Surrogate-model predictions

ML-predicted r²SCAN+rVV10 predicts that the rhombohedral nickel carbide (10-14)/tetragonal Sr4P2O(001) interface (remark: this method failed a lab check: work of separation) has a work of separation of 2.3 J/m².
ML-predicted r²SCAN+rVV10 predicts that Pnma Nb2C(100) on P63/mmc Hf2S(10-12) has a work of separation of 3.53 J/m².
ML-predicted r²SCAN+rVV10 predicts that the tetragonal Ga2AsP(001) [zincblende (100)]/orthorhombic dysprosium chloride (001) interface has a work of separation of 0.23 J/m².
ML-predicted r²SCAN+rVV10 predicts that P6/mmm BaAg5(11-21) on Pmc21 AlGaN2(100) [wurtzite (11-20)] (remark: this method failed a lab check: work of separation) has a work of separation of 1.3 J/m².
ML-predicted r²SCAN+rVV10 gives the cubic scandium monosulfide (100)/cubic boron nitride (110) interface (remark: this method failed a lab check: work of separation) a work of separation of 1.47 J/m².
ML-predicted r²SCAN+rVV10 predicts that C2/c Ta6S(100) on P63/mmc AlTi4N3(0001) has a work of separation of 4.1 J/m².
ML-predicted r²SCAN+rVV10 predicts that Fm-3m Pt(100) on P4/mmm MnGa(001) has a work of separation of 6.32 J/m².
ML-predicted r²SCAN+rVV10 gives the cubic YPt3(110)/cubic neodymium monoselenide (100) interface a work of separation of 2.79 J/m².
ML-predicted r²SCAN+rVV10 gives C2/m Ta2Te3(20-1) on P63/mmc Zn(0001) a work of separation of 0.53 J/m².
ML-predicted r²SCAN+rVV10 gives P42/mnm CoF2(110) on Fm-3m KCl(110) a work of separation of 0.48 J/m².
ML-predicted r²SCAN+rVV10 predicts that Fd-3m LuIr2(110) on C2/c LuNbO4(010) (remark: this method failed a lab check: work of separation) has a work of separation of 1.55 J/m².
ML-predicted r²SCAN+rVV10 predicts that P3121 IrGe4(0001) on Fm-3m K2SiF6(111) (remark: this method failed a lab check: work of separation) has a work of separation of 0.2 J/m².